1. In3N3H3Br3 in Pnma, No. 62: ML-r²SCAN+rVV10 hole mass 1.57 m_e
2. Sr2Y2Cu2O7 in Ima2, No. 46: ML-DFT-r2SCAN hole mass 0.58 m_e
3. Na4BaAs2 in R-3m: ML-r²SCAN+rVV10 hole mass 1.04 m_e
4. SrHCl3 in P2_1/c, No. 14: ML-r²SCAN+rVV10 hole mass 4.5 m_e
5. TeSeOF4 in P-42m, No. 111: ML-r²SCAN+U hole mass 3.5 m_e
6. Ga5As3Se3 in Pmm2, No. 25: ML-DFT-r2SCAN hole mass 0.58 m_e
7. Ba6Mg7H26 in C2/m, No. 12: ML-DFT-r2SCAN hole mass 1.72 m_e
8. YAgTeS in R-3m, No. 166: ML-r²SCAN+rVV10 hole mass 0.86 m_e
9. Rb3HCl2 in P-3m1, No. 164: ML-r²SCAN+rVV10 hole mass 11.3 m_e
10. Sr2BiScO6 in P2_1/c, No. 14: ML-r²SCAN+rVV10 hole mass 3.5 m_e
11. MgGaAlS4 in Pnma, No. 62: ML-DFT-r2SCAN hole mass 1.39 m_e
12. NiRh2O4 in Pmmn, No. 59: ML-DFT-r2SCAN hole mass 3.6 m_e